Neural-network predictions for real and hypothetical materials (not simulated directly):

| Compound | Space group | Method | Result |
|---|---|---|---|
| Sn5Bi | R32 | ML-DFT-r2SCAN | interband contribution to ε_2 at 1.5 eV 40 |
| RbLaO2 (10-14)/NaYS2 (0001) junction | - | ML-r2SCAN+rVV10 with HSE06 band edges | barrier height for electrons going from NaYS2 to RbLaO2 1.5 eV |
| HoReB4 | Pbam | ML-DFT-r2SCAN | lightness in the CIE L*a*b* color space 72 |
| Ba10Cu5WMo4O30 | C2/m | ML-r2SCAN+U | magnetic moment 0.00 μ_B/atom |
| MnCo3Ni4Si4 | P-3m1, trigonal | ML-DFT-r2SCAN | volume 11 Å³ per atom |
| La2CuCrO6 | R-3, rhombohedral | ML-DFT-HSE06 | predicted direct band gap 1.7 eV |
| Li3H2F | P-3m1, trigonal | ML-DFT-r2SCAN | E_coh 3.0 eV atom⁻¹ |
| Li5Hf3In8 | Pm-3m, cubic | ML-DFT-r2SCAN | E-modulus 99 GPa |